These calculated values have been blurred a little, so none is exact.

In this work, the binding energy (positive if they attract) (between neutral defects) for P on Si's site next to a vacancy of Si in 3C-SiC (F-43m) (remark: P_Si–v_Si can rearrange into a lower defect; v_Si can rearrange into a lower defect) at the approximate HSE06 hybrid DFT level is about 1.46 eV.
Question: For Ca on Ga's site next to a vacancy of N in wurtzite GaN (P63mc), what is the binding energy (positive if they attract) (between neutral defects) in approximate HSE06 hybrid DFT? Answer: 3.73 eV.
If approximate HSE06 hybrid DFT is used for a substitutional C impurity at the As site neighboring a substitutional Mg impurity at the Ga site in ZB gallium arsenide, the resulting binding energy (positive if they attract) (between neutral defects) is about -0.30 eV.
System: Si on Hf's site next to interstitial F in monoclinic HfO2 (P21/c) (remark: the host may rearrange around Si_Hf–F_i(0); Si_Hf–F_i can rearrange into a lower defect; the host may rearrange around F_i(0); F_i can rearrange into a lower defect); functional: approximate HSE06 hybrid DFT; binding energy (positive if they attract) (between neutral defects): 1.15 eV.
Within approximate HSE06 hybrid DFT, the binding energy (positive if they attract) (between neutral defects) for a substitutional Al impurity at the Zr site neighboring a substitutional Ga impurity at the Zr site in baddeleyite (zirconia) comes to about 1.61 eV.
Modelling Ag on Zn's site next to Al on Zn's site in wurtzite ZnO (P63mc) with approximate HSE06 hybrid DFT, one finds that the binding energy (positive if they attract) (between neutral defects) is 2.0 eV.
Approximate HSE06 hybrid DFT binding energy (positive if they attract) (between neutral defects) for a substitutional F impurity at the O site neighboring an O vacancy defect in zirconium silicate (I4₁/amd, No. 141): 0.50 eV.
Using approximate HSE06 hybrid DFT, we find that the binding energy (positive if they attract) (between neutral defects) for Mg on a lattice site neighboring Si on a lattice site in cubic diamond (carbon) is 2.32 eV.
For a substitutional Na impurity at the Cu site neighboring a H interstitial defect in cuprite (cuprous oxide), approximate HSE06 hybrid DFT gives the binding energy (positive if they attract) (between neutral defects) as about 0.0 eV.
The approximate HSE06 hybrid DFT number for the binding energy (positive if they attract) (between neutral defects) of a substitutional Zn impurity at the Ga site neighboring a Ga vacancy defect in zinc-blende gallium antimonide (F-43m, No. 216) (remark: the host may rearrange around Zn_Ga–v_Ga(0)) is 0.4 eV.
What does approximate HSE06 hybrid DFT give for the binding energy (positive if they attract) (between neutral defects) of a substitutional F impurity at the O site neighboring a substitutional Y impurity at the Ti site in anatase titanium dioxide? about 3.22 eV.
